{"compound": "CaO₈TeZr₂", "space_group": "Cmmm, #65", "system": "N_O defect", "method": "ML-r²SCAN with HSE06 band edges", "remark": "further charges may be stable", "(-1/0) thermodynamic transition level above the valence band edge [eV]": 2.35}
{"compound": "Nb₄O₁₈Ra₆Sn", "space_group": "R-3m, #166", "system": "W_Nb defect", "method": "ML-r²SCAN with HSE06 band edges", "remark": "further charges may be stable", "(-1/0) thermodynamic transition level above the valence band edge [eV]": 4.37}
{"compound": "TlGa11As12", "space_group": "Pcca", "system": "Pb on Tl's site", "method": "ML-r²SCAN with HSE06 band edges", "remark": "further charges may be stable", "(-1/0) thermodynamic transition level above the valence band edge [eV]": 0.63}
{"compound": "Ca4Sb2O", "space_group": "I4/mmm", "system": "Li on Ca's site", "method": "ML-r²SCAN+rVV10 with HSE06 band edges", "remark": "further charges may be stable", "(-1/0) thermodynamic transition level above the valence band edge [eV]": 0.00}
{"compound": "MnN₂P", "space_group": "I-42d, #122", "system": "V_Mn defect", "method": "ML-HSE", "remark": "further charges may be stable", "(-1/0) thermodynamic transition level above the valence band edge [eV]": 0.62}
{"compound": "Al₄P₆S₁₈", "space_group": "C2, #5", "system": "F_S defect", "method": "ML-DD-RSH-CAM", "remark": "further charges may be stable", "(-1/0) thermodynamic transition level above the valence band edge [eV]": 1.74}
{"compound": "AgCuHgSe₄Si", "space_group": "I-4, #82", "system": "As_Se defect", "method": "ML-r²SCAN with HSE06 band edges", "remark": "further charges may be stable", "(-1/0) thermodynamic transition level above the valence band edge [eV]": 0.48}
{"compound": "AsGeSe", "space_group": "Pnna, #52", "system": "Mg_Se defect", "method": "ML-r²SCAN+rVV10 with HSE06 band edges", "remark": "further charges may be stable", "(-1/0) thermodynamic transition level above the valence band edge [eV]": 1.54}
{"compound": "ZrW2O8", "space_group": "P213", "system": "Al on Zr's site", "method": "ML-HSE", "remark": "further charges may be stable", "(-1/0) thermodynamic transition level above the valence band edge [eV]": 1.38}
{"compound": "CuScO2", "space_group": "P63/mmc", "system": "Mn on Sc's site", "method": "ML-r²SCAN with HSE06 band edges", "remark": "further charges may be stable", "(-1/0) thermodynamic transition level above the valence band edge [eV]": 1.73}
{"compound": "ordered BeSn₀.₅Si₀.₅N₂", "space_group": "C2, #5", "system": "Al_Sn defect", "method": "ML-HSE", "remark": "further charges may be stable", "(-1/0) thermodynamic transition level above the valence band edge [eV]": 0.44}
{"compound": "Cd₄MgTe₆Zn", "space_group": "Cc, #9", "system": "Cd_Te defect", "method": "ML-HSE", "remark": "further charges may be stable", "(-1/0) thermodynamic transition level above the valence band edge [eV]": 1.75}
{"compound": "S₂SiZn₂", "space_group": "Cm, #8", "system": "Cu_S defect", "method": "ML-HSE", "remark": "further charges may be stable", "(-1/0) thermodynamic transition level above the valence band edge [eV]": 0.95}
{"compound": "Ca₃Ge₂P₄", "space_group": "P2₁/c, #14", "system": "C_P defect", "method": "ML-r²SCAN with HSE06 band edges", "remark": "further charges may be stable", "(-1/0) thermodynamic transition level above the valence band edge [eV]": 0.12}
{"compound": "Bi2Se2S", "space_group": "R-3m", "system": "S on Bi's site", "method": "ML-r²SCAN+rVV10 with HSE06 band edges", "remark": "further charges may be stable", "(-1/0) thermodynamic transition level above the valence band edge [eV]": 0.42}
{"compound": "Bi₂F₂O₉Rb₂Se₃", "space_group": "Cm, #8", "system": "Cl_O defect", "method": "ML-r²SCAN with HSE06 band edges", "remark": "further charges may be stable", "(-1/0) thermodynamic transition level above the valence band edge [eV]": 2.63}